Ga15RhO16 [#8], (001) face
functional: ML-DFT-r2SCAN
E_surf: 0.9 J/m^2

YIn/InGaAs2(001) Schottky contact
functional: ML-DFT-r2SCAN
areal energy density of the interface: -1.0 J/m^2

PtGeSe3 [C2/m], Pt vacancy
functional: ML-DFT-HSE06
remark: further charges may be stable
(+/0) defect level above the top of the valence band: 0.3 eV

In0.125Al0.875As0.5625Sb0.4375/GaP0.375Sb0.625 interface on a (001) InP substrate
functional: ML-HSE06 with spin–orbit coupling
remark: this method failed a lab check
hole barrier from In0.125Al0.875As0.5625Sb0.4375 into GaP0.375Sb0.625: -0.4 eV

ZnSiAs2 [P41212]
functional: ML-r2SCAN+rVV10
G: 40 GPa

CsAgUSe3 [#63], carriers: holes
functional: ML-HSE06 with spin-orbit coupling where it matters, averaged at 300 K, over all directions
average hole effective mass (HSE06): 2.9 m₀

Bi [#166], dilute Ni solute
functional: ML-r2SCAN+rVV10
impurity solution energy relative to its pure element: 1.8 eV

non-crystalline Hf0.75Ba0.13Si0.08Al0.04O1.85
functional: ML-r2SCAN with HSE06's shift
remark: a learned potential made the glass; this method failed a lab check
predicted Tauc optical gap: 5.6 eV

TiTaC [#62], Ti and C on each other's sites, charge: 0
functional: ML-DFT-r2SCAN
antisite pair formation energy (nearby sites): 6.7 eV

non-crystalline Al0.54Sc0.25Si0.21O1.605
functional: an ML model of a learned potential
volumetric mass density: 3.0 g/cm3

β-Al0.25In0.5Ga1.25O3/β-Al1.5In0.5O3 interface on a (010) β-Lu0.75Ga1.25O3 substrate
functional: an ML model of a dielectric-dependent hybrid with spin–orbit coupling
remark: this method failed a lab check
electron barrier from β-Al0.25In0.5Ga1.25O3 into β-Al1.5In0.5O3: 1.1 eV

GaSb/In0.5625Al0.4375As0.3125Sb0.6875 interface on a (001) GaAs substrate
functional: ML-HSE06 with spin–orbit coupling
remark: this method failed a lab check
electron barrier from GaSb into In0.5625Al0.4375As0.3125Sb0.6875: -0.2 eV

amorphous Ta75B15Ca10 oxide
functional: ML-r2SCAN with HSE06's shift
remark: a learned potential made the glass; this method failed a lab check
predicted Tauc optical gap: 4.7 eV

K2YScO4 [#166]
functional: ML-DFT-r2SCAN
predicted VBM–CBM gap: 4.3 eV

Pbam Ru5Si3(100) on R-3m RbHoSe2(0001)
functional: ML-r2SCAN+rVV10
remark: this method failed a lab check
ideal work of separation (W_sep): 0.6 J/m^2

AuAl2/Si(100) Schottky contact, with interfacial Ir
functional: ML-DFT-r2SCAN
areal energy density of the interface: 0.7 J/m^2